Estimates, from a fitted model

# ML-estimated hardness [GPa]; ML-estimated formation enthalpy per atom [eV/atom]
TbRhSe 4.1 -1.30
Mg2C11 19 0.12
Sc7Fe6 3.5 -0.18
Ti0.58W0.42C 34 -0.66
KLiAl2Ge2 3.7 -0.34
zinc metagermanate (R-3c) 12 -1.92
Mn2.66Rh5Y0.05B1.95 6.4 -0.43
ScPr 0.68 -0.10
Ni1.7Ir0.3MnIn 3.1 -0.26
Cr2NO (P63/mmc) 16 -1.30
GdIn6 1.2 -0.31
La0.9Ho0.1Cu2 2.5 -0.20
LiHoSi 4.8 -0.65
In0.25Bi0.75 0.47 -0.05
NiCu2 2.7 -0.01
Ag3Bi (Pmmn) 1.6 0.03